Estimates from a network trained on simulations (not first-principles results):

With ML-r2SCAN+rVV10 with HSE06 band edges, we obtain for ML GeS in contact with Pd(110) (remark: this method failed a lab check) a φBn of 1.14 eV.